Estimates, from a fitted model

For each compound: ML-estimated Young's modulus [GPa]; ML-estimated incompressibility [GPa]; ML-estimated Debye characteristic temperature [K]; ML-estimated enthalpy of formation from the elements [eV per atom]; ML-estimated atomic volume [Å³]
BaAgF3 | 46 57 224 -2.89 17.26
GaCo3C | 240 210 465 -0.10 10.44
Fe3GeN0.86 | 220 190 420 -0.14 10.93
Sr0.96Gd0.04 | 14 13 140 0.00 54.8
Te2O [I4/mcm] | 46 31 185 -0.54 23.5
TaC2 | 527 320 651 -0.33 9.69
Sr9Sn3N2 | 62 39 236 -0.74 31.0
YCuPO5 | 140 110 495 -2.73 11.93